Provenance: each value below was estimated by a machine-learned model emulating the named method, and none was calculated or measured. Some random noise has been added.

Method: estimated DFT-HSE06; property: pairing energy (> 0 is attractive) for neutral pair from neutral constituents; structure: vanadium on Si's site next to interstitial Ni in diamond cubic Si (Fd-3m); value: about 2.2 eV.
The value we adopt for the estimated DFT-r2SCAN work of separation (relaxed separated slabs minus the joined interface, per unit area, with the impurity on its preferred side) of In(101) on wurtzite-type ZnO(10-10) with 0.42 ML of oxygen where the two meet (remark: not checked against measurements) is 1.2 J/m^2.
Note that the estimated DFT-HSE06 stepwise interstitial binding energy for the defect in silicon-I made by adding a single scandium interstitial to a vacant site bordered by two Sb in substitutional positions (remark: all defects neutral) is 2.6 eV.
Result for substitutional sulfur on the oxygen site complexed with an interstitial silver atom in hexagonal La2O3, estimated DFT-HSE06 level, complex binding energy (positive = bound) for neutral pair from neutral constituents: 0.5 eV.
For the interface between Ta(110) and TiSi2(010) (C54 type) containing 10.3 atoms/nm² of chlorine (remark: not checked against measurements), the film-substrate work of separation (including relaxation, with the impurity remaining on the surface where it is more stable) expected from estimated DFT-r2SCAN is 0.1 J/m^2.
If you need the E_b (isolated defects minus complex) for neutral defects for interstitial Ag next to interstitial Mn in zinc-blende SiGe (F-43m, an ordered alloy), estimated DFT-HSE06 gives about 0.3 eV.
Question: For the Mn_i defect trapped by a monovacancy with three Bi substituted in its first shell in diamond-cubic Ge (Fd-3m), what is the trap binding energy (last interstitial only, all species neutral, positive if trapped) in estimated DFT-HSE06? Answer: about 1.6 eV.
The table lists the estimated DFT-r2SCAN energy of segregation (dopant at the optimal interface site minus dopant in the semiconductor) for the In_Si substitutional defect in the interfacial region of Y (hcp)/Si(111) (remark: an idealized interface) as -1.9 eV.
We consider the Y2O3/SiGe(100) heterointerface hosting copper at an interstitial site (remark: an idealized interface; a learned potential made the glass), for which the estimated DFT-r2SCAN interfacial segregation energy (energy at the preferred interface site, taking the semiconductor interior as zero) is about -1.0 eV.
